tantalum platinum silicide TaPtSi (Pnma, No. 62) by ML-r2SCAN -> intraband plasma frequency 2.99 eV
intermetallic Y2PdCuGa4 (Amm2, No. 38) by ML-r2SCAN -> intraband plasma frequency 3.46 eV
MoTc2P12 (C2/c) by ML-r2SCAN -> intraband plasma frequency 0.98 eV
BPt2In2 (C2/m, No. 12) by ML-r2SCAN -> intraband plasma frequency 4.92 eV
intermetallic HfIrCu4 (F-43m, No. 216) by ML-r2SCAN -> intraband plasma frequency 3.83 eV
ScAlGa4SiAu (Cm) by ML-r2SCAN -> intraband plasma frequency 4.73 eV
intermetallic La3ZrTa3W3 (C2/m, No. 12) by ML-r2SCAN -> intraband plasma frequency 3.06 eV
Zr2RhIrGe2 (Pmc21) by ML-r2SCAN -> intraband plasma frequency 2.46 eV